Machine-learning estimates for real and hypothetical materials

With ML-r2SCAN+rVV10, we obtain for Pb(100) on top of Y$_{2}$Si$_{2}$O$_{7}$(110) (remark: this method failed a lab check) a work of separation W$_{sep}$ of 0.46 J m⁻².
Calculations on Fe$_{3}$Si(110) on top of AlInAs$_{2}$(100) [zincblende (110)] with ML-r2SCAN+rVV10 (remark: this method failed a lab check) yield a work of separation W$_{sep}$ of 2.14 J m⁻².
With ML-r2SCAN+rVV10, we obtain for P63mc InN(11-20) on P42/mnm MnF2(110), fit 2 (remark: this method failed a lab check) a work of separation W$_{sep}$ of 1.26 J m⁻².
With ML-r2SCAN+rVV10, we obtain for Im-3m Nb(110) on I-42d CdSnP2(110) (remark: this method failed a lab check) a work of separation W$_{sep}$ of 2.98 J m⁻².
Calculations on YGe(111) on top of Na$_{2}$Te(111) with ML-r2SCAN+rVV10 (remark: this method failed a lab check) yield a work of separation W$_{sep}$ of 0.48 J m⁻².
With ML-r2SCAN+rVV10, we obtain for tetragonal MoO$_{2}$(100) on top of Sm$_{2}$O$_{2}$Te(101) (remark: this method failed a lab check) a work of separation W$_{sep}$ of 0.79 J m⁻².
With ML-r2SCAN+rVV10, we obtain for VNi$_{3}$(112) on top of Au(110), coincidence cell 3 (remark: this method failed a lab check) a work of separation W$_{sep}$ of 3.32 J m⁻².
With ML-r2SCAN+rVV10, we obtain for TaN(11$\bar{2}$0) (P$\bar{6}$2m) on top of Ca$_{3}$Ti$_{2}$O$_{7}$(100) (remark: this method failed a lab check) a work of separation W$_{sep}$ of 0.83 J m⁻².
Calculations on InGaO$_{3}$(11$\bar{2}$0) on top of YAlO$_{3}$(001), coincidence cell 2 with ML-r2SCAN+rVV10 (remark: this method failed a lab check) yield a work of separation W$_{sep}$ of 2.04 J m⁻².
Calculations on P3m1 CuScS2(11-20) on F-43m CdTe(100), fit 2 with ML-r2SCAN+rVV10 (remark: this method failed a lab check) yield a work of separation W$_{sep}$ of 0.50 J m⁻².
With ML-r2SCAN+rVV10, we obtain for P63/mmc Ta2AlC(0001) on Cmcm BaPdS2(110) (remark: this method failed a lab check) a work of separation W$_{sep}$ of 3.13 J m⁻².
With ML-r2SCAN+rVV10, we obtain for Ta$_{2}$Se(001) on top of SrAg$_{5}$(0001) (remark: this method failed a lab check) a work of separation W$_{sep}$ of 0.83 J m⁻².